Approximate values: calculated results with some random noise added.

With exchange and correlation described by approximate r2SCAN, the transition level above valence band (0/-1) for Al on Y's site next to Ca on Y's site in cubic Y2O3 (Ia-3) is 0.6 eV.
For carbon substituting for silicon complexed with phosphorus substituting for silicon in beta-Si3N4 (remark: C_Si–P_Si(-5) can rearrange into a lower defect; C_Si–P_Si(-5) has rearranged away from the named sites; the host may rearrange around C_Si–P_Si(-5); C_Si–P_Si(-5) may not be converged; some electrons of C_Si–P_Si(-5) may be the host's own), we find the approximate r2SCAN transition level above valence band (-3/-5) to be about 4.61 eV.
For reference, the approximate HSE06 transition level above valence band (0/-1) for carbon substituting for silicon complexed with hafnium substituting for silicon in beta-Si3N4 is 3.64 eV.
The approximate r2SCAN transition level above valence band (0/-1) for magnesium substituting for hafnium complexed with an interstitial copper atom in monoclinic HfO2 is about 2.4 eV.
The transition level above valence band (-2/-4) for tin substituting for hafnium complexed with a hafnium-site vacancy in baddeleyite-type HfO2 (remark: the host may rearrange around Sn_Hf–v_Hf(-2); Sn_Hf–v_Hf(-4) may not be converged; Sn_Hf–v_Hf can rearrange into a lower defect), according to approximate HSE06, is 2.19 eV.
The transition level above valence band (-1/-2) for hafnium substituting for silicon complexed with magnesium substituting for silicon in β-Si3N4, according to approximate r2SCAN, is about 0.4 eV.
The short answer is that the approximate PBE0 transition level above valence band (+1/0) for magnesium substituting for hafnium complexed with yttrium substituting for zirconium in HfZrO4 (No. 7, alloy with ordered site occupancy) (remark: the host may rearrange around Mg_Hf–Y_Zr(+1); the host may rearrange around Mg_Hf–Y_Zr(0)) is 1.2 eV.
With exchange and correlation described by approximate HSE06, the transition level above valence band (+3/+2) for hafnium substituting for yttrium complexed with silicon substituting for yttrium in cubic Y2O3 (No. 206) is about 0.09 eV.
According to approximate r2SCAN, the transition level above valence band (-2/-3) for nitrogen substituting for oxygen complexed with an aluminum-site vacancy in theta-Al2O3 (No. 12) (remark: N_O–v_Al(-3) may not be converged; N_O–v_Al can rearrange into a lower defect) equals about 2.16 eV.
When strontium substituting for hafnium complexed with tungsten substituting for hafnium in monoclinic HfO2 (No. 14) is treated with approximate PBE0, the transition level above valence band (0/-1) is about 3.25 eV.
Here the transition level above valence band (+1/0) for Ga on Al's site next to Ga on Al's site in α-Al2O3 (R-3c) is given by approximate PBE0 as about 0.45 eV.
The approximate r2SCAN result for the transition level above valence band (-1/-2) of lithium substituting for gallium complexed with manganese substituting for gallium in wurtzite GaN is 1.6 eV.
Checked the approximate PBE0 transition level above valence band (+1/0) for Mg on In's site next to Sn on In's site in bixbyite In2O3 (Ia-3) and got 0.92 eV.
Applied to an aluminum-site vacancy complexed with an interstitial hydrogen atom in rhombohedral LaAlO3 (No. 167) (remark: the host may rearrange around v_Al–H_i(+2); the host may rearrange around v_Al–H_i(+1)), approximate HSE06 gives the transition level above valence band (+2/+1) as about 0.47 eV.
